According to ML-DFT (r2SCAN), GaMnNiS in #187 has a heat of formation of -0.50 eV per atom. At the ML-DFT (r2SCAN) level, FeS8 in #139 shows a heat of formation of 0.00 eV per atom.